Estimates, from a fitted model

Columns: ML-estimated bulk modulus [GPa]; ML-estimated formation enthalpy [eV/atom]
Rb<sub>4</sub>Pd<sub>2</sub>PbBr<sub>14</sub> is 14.7 -1.11
RbBeNi<sub>2</sub>F<sub>7</sub> is 51 -2.74
Ba<sub>19</sub>Al<sub>9</sub>N<sub>9</sub> is 30.7 -0.58
Li<sub>2</sub>Mg(TiO<sub>3</sub>)<sub>2</sub> is 112 -3.04
Sr<sub>2</sub>Zr<sub>4</sub>TeO<sub>13</sub> is 146 -3.23
Sr0.51Ba0.49F2 is 60 -4.20
Ca<sub>2</sub>NCl is 66 -1.81
Si<sub>4</sub>As<sub>3</sub> is 54 -0.11